Surrogate-model predictions

Crystal; Method; Remark; Work of separation W_sep [J m-2]
rhombohedral GeTe(112̄0)/rhombohedral KErS₂(101̄4) interface; estimated r2SCAN+rVV10; -; 0.47
Co(0001) on NiGe(011) (MnP structure); estimated r2SCAN+rVV10; this method has passed no lab check, and failed one on pairs that react; 2.96